Surrogate-model predictions for materials that may not exist:

## CrRhSb₂(101̄2) [P3̄m1]
ML-r2SCAN results
E_surf: 1.01 J/m2

## Ba₃Sm₄O₉(011̄2) [R3]
ML-r2SCAN results
E_surf: 0.87 J/m2

## Sc2FeGeSi [C2/m], (11-1) surface
ML-r2SCAN results
E_surf: 1.47 J/m2

## Y₄AsS₃(101) [I4/mmm]
ML-r2SCAN results
E_surf: 0.94 J/m2